Estimates, from a fitted model

Columns: ML-estimated enthalpy of formation ΔH_f [eV per atom]; ML-estimated volume per atom V₀ [Å³]; ML-estimated thermal conductivity [W/m·K]
LiSrN -0.60 17.3 3.42
Ti$_3$Rh -0.50 15.7 10.3
K$_2$HgAuCl$_7$ -1.16 28 0.53
Ho3TiV3O14 -3.18 12.8 3.97
Na7Al13 -0.03 21 35.3
FeHPt (Pmmn) -0.09 10.2 16.0
NaLuRb$_4$ReCl$_{12}$ -1.99 29 0.59
Rb$_2$SnF$_6$ -2.97 16.9 2.34